Machine-learning estimates, not calculations

ML-predicted HSE06 predicts that a nearest-neighbor pair of a K interstitial and B on the C site in 4H-SiC has a binding energy of the pair in charge state +1 of 0.49 eV. surrogate HSE06 gives the O_Sn substitutional defect in the first coordination shell of substitutional Nb on the Sn site in rutile SnO2 a binding energy at E_F = the valence band's top of 0.08 eV. ML-estimated HSE06 gives a single Ge atom replacing Mg as a nearest neighbour of Ti substituting for Mg in rock-salt MgO a binding energy of the -2 complex of 0.69 eV. ML-predicted HSE06 gives the B-on-Si substitution directly beside C at a site normally held by Si in beta-Si3N4 (P63/m) a binding energy with pair and constituents neutral of 0.92 eV. estimated HSE06 predicts that Be on C's site next to Zr on C's site in diamond has an energy gain upon Be_C(0) + Zr_C(0) → Be_C–Zr_C(0) of 4.81 eV. estimated HSE06 predicts that Cd on Ga's site next to interstitial Cl in wurtzite GaN has a binding energy associated with Cd_Ga(-1) + Cl_i(-1) → Cd_Ga–Cl_i(-2) of -0.03 eV. ML-predicted HSE06 predicts that Te on O's site next to interstitial Hf in monoclinic HfO2 has an energy lowering upon pairing, Te_O(0) + Hf_i(+4) → Te_O–Hf_i(+4) of 0.79 eV. ML-estimated HSE06 predicts that Be on In's site next to interstitial Na in bixbyite In2O3 (Ia-3) has a binding energy in the neutral charge state of 2.42 eV. surrogate HSE06 predicts that a Na atom at an interstitial site beside a Ta_B substitution in h-BN has a binding energy of the complex formed via Ta_B(-1) + Na_i(+1) → Ta_B–Na_i(0) of 2.42 eV. ML-estimated HSE06 hybrid DFT predicts that a defect pair of a Mn-on-Zr substitution and a vanadium interstitial defect in monoclinic zirconium(IV) oxide has a pair binding energy for (Mn(Zr)-vanadiumᵢ)′′′ formed from Mn(Zr)′′ + vanadiumᵢ′ (positive if bound) of 0.66 eV. estimated HSE06 gives the Mn_i defect and Co at an interstitial site on neighbouring sites in diamond cubic Si (Fd-3m) a fixed-charge binding energy (q = +2) of 0.06 eV. ML-predicted HSE06 predicts that interstitial O and Y at a site normally held by Ga on neighbouring sites in β-Ga2O3 has a binding energy for all-neutral constituents of 0.42 eV. ML-estimated HSE06 predicts that Cl on O's site next to Mo on Be's site in wurtzite BeO has a fixed-charge binding energy (q = +2) of -0.5 eV. estimated HSE06 gives the I_O-Si_Hf complex in HfSiO4 (I41/amd) a defect-pair binding energy for I_O(+1) + Si_Hf(-1) → I_O–Si_Hf(0) of 2.15 eV. ML-estimated HSE06 gives the Mo_Ti-Na_Ti complex in rutile TiO2 an energy released by the reaction Mo_Ti(0) + Na_Ti(-3) → Mo_Ti–Na_Ti(-3) of 0.02 eV. surrogate HSE06 gives the nearest-neighbour configuration of a single Cl interstitial and Nb on the Mo sublattice in molybdenite (MoS2) (P63/mmc) a pair binding energy (Nb_Mo(-1) + Cl_i(+1) → Nb_Mo–Cl_i(0)) of 0.78 eV. surrogate HSE06 gives Nb on Ge's site next to Zn on Ge's site in diamond-cubic Ge (Fd-3m) a complex binding energy for total charge -1 of 0.91 eV. ML-HSE06 gives the Sb_Ge-Y_Ge pair in rutile GeO2 (P42/mnm) a binding energy of the +1 complex of 0.18 eV. estimated HSE06 gives germanium replacing a lanthanum atom paired with an indium atom occupying a lanthanum site in hexagonal La2O3 a binding energy (positive if they attract) (between neutral defects) of 0.18 eV. ML-predicted HSE06 predicts that Ga on Al's site next to Nb on Al's site in wurtzite AlN (P63mc) has a defect-pair binding energy for Ga_Al(0) + Nb_Al(-1) → Ga_Al–Nb_Al(-1) of 0.09 eV. ML-predicted HSE06 gives a nearest-neighbor pair of a Li atom occupying an Al site and a Ga_Al substitution in α-Al2O3 an association energy for Ga_Al(0) + Li_Al(-1) → Ga_Al–Li_Al(-1) of 0.08 eV. ML-predicted HSE06 predicts that the Al-on-Zn substitution paired with one As atom in place of a host O atom at nearest-neighbour distance in wurtzite ZnO has a Fermi-level-dependent binding energy at the conduction band's bottom of 0.71 eV. surrogate HSE06 predicts that a vacant Si site immediately neighbouring a vacant Si site in zircon, ZrSiO4 has a binding energy (positive if they attract) (v_Si(-1) + v_Si(-1) → v_Si–v_Si(-2)) of 0.88 eV. surrogate HSE06 gives a complex of a single C interstitial and Mn at a site normally held by Ga at nearest-neighbour separation in zinc-blende GaAs (F-43m) a binding energy associated with Mn_Ga(-1) + C_i(0) → Mn_Ga–C_i(-1) of 0.63 eV. ML-predicted HSE06 gives F on As's site next to interstitial Li in zinc-blende AlAs a binding energy (positive if they attract) (F_As(0) + Li_i(+1) → F_As–Li_i(+1)) of 0.57 eV. ML-estimated HSE06 predicts that Mg substituting for Si in the first coordination shell of an empty Si lattice site in α-quartz SiO2 has a binding energy associated with Mg_Si(-1) + v_Si(0) → Mg_Si–v_Si(-1) of 2.79 eV. ML-estimated HSE06 predicts that a cobalt interstitial beside a Sr_Si substitution in zinc-blende SiGe (F-43m) (an ordered alloy) has a binding energy (positive if they attract) (Sr_Si(-1) + Co_i(+1) → Sr_Si–Co_i(0)) of 0.75 eV. ML-predicted HSE06 gives a nearest-neighbor pair of phosphorus on the tungsten site and hafnium at a tungsten site in bulk 2H-WS2 a defect-pair binding energy for Hf_W(-1) + P_W(0) → Hf_W–P_W(-1) of 0.48 eV.